Approximate values from a learned model (not first-principles results)

| formula | space group | functional | refractive index |
|---|---|---|---|
| C4H3N3O4Zn | Pca21 | ML-hybrid DFT (HSE06) | 1.633 |
| scandium orthoarsenate | I41/amd | ML-hybrid DFT (HSE06) | 1.89 |
| NiSb2S2O4F12 | P-1 | ML-r²SCAN+U+rVV10 and HSE06 | 1.472 |
| Ge2PoO6 | C2 | ML-r²SCANh, of the electrons alone, at long wavelengths | 1.88 |
| NaGaSb4 | Pnma | ML-DFT (r2SCAN) | 3.74 |
| Cd2HfO4 | C2/m | ML-DFT (r2SCAN) | 2.05 |
| cesium orthophosphate | P213 | ML-r²SCAN, of the electrons alone, at long wavelengths | 1.637 |
| Y2FeGdO6 | R-3 | ML-hybrid DFT (HSE06) | 2.05 |
| RbZn6P2Br4Cl5 | P31m | ML-HSEsol, of the electrons alone, at long wavelengths | 1.86 |
| KBiS2 | P-1 | ML-r²SCAN and r²SCAN+rVV10 | 2.50 |
| Zn2NiSO6 | C2/c | ML-r²SCAN+U and HSE06 | 1.88 |
| CsEuH3 | Pm-3m | ML-hybrid DFT (HSE06) | 1.90 |
| CaSe2O7 | P-1 | ML-DFT (r2SCAN) | 1.548 |
| La3In3Al2SnO14 | P321 | ML-r²SCANh, of the electrons alone, at long wavelengths | 1.93 |
| (OF2)(PF5) | C2/m | ML-DFT (r2SCAN) | 1.370 |
| SnLaCuTe3 | Cmcm | ML-hybrid DFT (HSE06) | 3.57 |